Estimated by a model fitted to DFT

estimated r2SCAN predicts that vacancy-assisted Sn on Si sites (with V_Si) [-1] in 4H-SiC has a hopping barrier for long-range diffusion of 3.7 eV.
ML-r2SCAN gives the interstitial S atom carrying total charge 0 in SnO2 (rutile) an energy barrier for diffusion (excluding formation) of 0.74 eV.